| compound | symmetry | case | functional | remark | result |
|---|---|---|---|---|---|
| Be₄U₃ScCs₄Te₁₂ | C2/m | beryllium-site palladium (Pd_{Be}), growth conditions giving the lowest defect formation energy | ML-r2SCAN+rVV10 with HSE06 band edges | further charges may be stable | formation energy with the Fermi level at midgap 0.81 eV |
| orthorhombic RuSb₂(101)/hexagonal La(0001) | - | - | ML-r2SCAN+rVV10 | this method failed a lab check | work per unit area to separate the interface into two free surfaces 2.77 J/m2 |
| Mn₂FrOF₅ | R-3m | - | ML-r2SCAN+U | - | electron band mass 2.24 m₀ |
| amorphous Zr₂₉.₁Y₅.₁O₆₅.₈ | - | - | ML-r2SCAN with HSE06's shift | a learned potential made the glass; this method failed a lab check | predicted Tauc bandgap Eg 5.11 eV |
| Pd₂CuGdSr₄O₁₀ | I-4m2 | - | ML-r²SCAN | - | rigidity modulus 58 GPa |
| crystalline Mn₃Ba on a-Al₂O₃, interfacial oxygen 2 nm⁻² | - | - | ML-r²SCAN | a learned potential made the glass | work of separation W_sep without relaxation 2.15 J/m2 |
| Co₃Ga on a-HfSiO₄ | - | - | ML-r²SCAN | a learned potential made the glass | work of separation W_sep without relaxation 0.67 J/m2 |
| In₅Pd₂Li₄ (041) surface | Pbam | - | ML-r²SCAN | - | specific surface energy 0.76 J/m2 |
| Pd₂SrB₂ | I4/mmm | migration of the boron vacancy, path: the easiest | ML-r2SCAN on a learned potential's paths | - | diffusion energy barrier 2.31 eV |
| amorphous Si₂₆.₂B₈.₃Ca₅.₂O₄₀.₄N₁₉.₉ | - | - | ML-r2SCAN+rVV10 | a learned potential made the glass | per-atom formation energy -2.27 eV atom⁻¹ |
| C₉H₁₈S₂Te (102) surface | P2₁ | from the bulk band edges | ML-HSE | - | ionization potential (IP) 5.17 eV |
| amorphous B45Mo40Bi15 oxide | - | - | ML-r2SCAN with HSE06's shift | a learned potential made the glass; this method failed a lab check | predicted Tauc bandgap Eg 4.07 eV |